ML-DFT-r2SCAN predicts that Ca₄AlInGa₂O₁₀ [C2/m] has an average electron effective mass of 0.41 m_e.

ML-DFT-r2SCAN gives Ba₂CdWO₆ [Fm3̄m] an isotopically pure average lattice thermal conductivity at room temperature (r2SCAN, BTE) of 2.93 W/(m·K).